# Approximate values from a learned model for real and hypothetical materials

P-3m1 HfS2(0001) on Pm-3m SrTiO3(100), fit 3 by ML-r²SCAN+rVV10 with HSE06 band edges -> valence band discontinuity ΔE<sub>v</sub> (positive if higher in HfS<sub>2</sub>) -0.2 eV
Y<sub>2</sub>Zn<sub>16</sub>In (R3m, No. 160) by ML-r2SCAN meta-GGA -> unscreened plasma frequency 4.3 eV
VRh<sub>3</sub>(100) grown on GeSb<sub>2</sub>Te<sub>4</sub>(0001) by ML-r²SCAN+rVV10 (remark: this method failed a lab check) -> work of separation per unit area 2.4 J/m2
a-La<sub>17.8</sub>Si<sub>13.7</sub>P<sub>5.6</sub>O<sub>52.2</sub>N<sub>10.7</sub> by ML-r²SCAN+rVV10 (remark: a learned potential made the glass) -> formation energy per atom (E<sub>form</sub>) -3.0 eV per atom